## C9H18Br4N3O2Ir3 (No. 2)
ML-r2SCAN+rVV10 results
distance to the next valence band: 0.01 eV

## TaP4S4Cl5 (No. 2)
ML-r2SCAN+rVV10 results
distance to the next valence band: 0.03 eV